Predictions of a model fitted to DFT for materials that may not exist (not simulated directly).

ML-r2SCAN+U run on As6Ni11O26 [P-1, triclinic] finished: formation energy = -1.4 eV per atom